| formula | symmetry | system | theory | remark | result |
|---|---|---|---|---|---|
| Ni21Al8 | I41/a | - | ML-r2SCAN | - | elastic constant (C12) 155 GPa |
| ferroelectric orthorhombic HfO<sub>2</sub> | - | Hf-site Sc (Sc<sub>Hf</sub>), at the allowed chemical potentials that minimize its formation energy | ML-r²SCAN with HSE06 band edges | further charges may be stable | formation energy with Fermi level at valence band top (charge -1) 2.68 eV |